Machine-learning estimates for possibly hypothetical materials

formula & symmetry & case & method & remark & result \\
\hline
TiSi$_{2}$(010) (Cmcm) contact on ZnTe(110) & - & - & ML-r²SCAN+rVV10 with HSE06 band edges & this method failed a lab check & electron barrier 1.11 eV \\
La$_{2}$O$_{6}$RbTi & P$\bar{1}$ & - & ML-r²SCAN+U & - & formation energy -3.13 eV/atom \\
Mn & I-43m & dilute Cu solute & ML-DFT-r2SCAN & - & heat of solution from its element -0.11 eV \\
amorphous InAsTeSe (atomic ratio In:As:Te:Se = 31:36:22:11) & - & - & ML-r²SCAN with HSE06's shift & a learned potential made the glass; this method failed a lab check & predicted Tauc gap 0.65 eV \\
Ag$_{9}$Au$_{13}$BaSn & R3m & - & ML-DFT-r2SCAN & - & formation energy -0.13 eV/atom \\
LiVLu2O6 & C2/c & Li migration by the vacancy mechanism, charge: 1, path: the easiest & ML-HSE06 on a learned potential's paths & - & migration barrier 0.91 eV \\
GeSe(001)/Bi$_{2}$MoO$_{6}$(100) junction & - & - & ML-r²SCAN+rVV10 with HSE06 band edges & - & valence offset (film less substrate) 2.61 eV \\
Ba$_{21}$Bi$_{8}$Br$_{18}$ & Fm$\bar{3}$m & - & ML-DFT-r2SCAN & - & shear modulus 10.9 GPa \\
Mg$_{6}$STe$_{5}$ & P3m1 & neutral point defect V$_{Mg}$, Mg-rich & ML-r²SCAN+rVV10 & - & formation energy 4.23 eV \\
Cu$_{3}$TaTe$_{4}$(110)/CuGaSe$_{2}$(110) junction & - & - & ML-r²SCAN+rVV10 with HSE06 band edges & - & valence offset (film less substrate) 0.45 eV \\
Cr$_{2}$In$_{7}$Nb$_{3}$ & R$\bar{3}$m & - & ML-DFT-r2SCAN & - & formation energy 0.03 eV/atom \\
MoN$_{2}$Ti & P6$_{3}$/mmc & - & ML-DFT-r2SCAN & - & shear modulus 127 GPa \\
Hf$_{2}$Ga/GaN(000$\bar{1}$) interface & - & - & ML-r²SCAN with HSE06 band edges & this method failed a lab check & electron barrier 0.84 eV \\
Ba$_{2}$O$_{12}$Pa$_{3}$Ru & R$\bar{3}$m & - & ML-DFT-r2SCAN & - & formation energy -3.13 eV/atom \\
copper containing dissolved gallium at 750 kelvin & - & - & ML-DFT-r2SCAN & - & free energy of segregation to grain boundaries -0.22 eV \\
Ti$_{4}$O$_{5}$(100) contact on CdCl$_{2}$(0001) & - & - & ML-r²SCAN+rVV10 with HSE06 band edges & this method failed a lab check & electron barrier 0.24 eV \\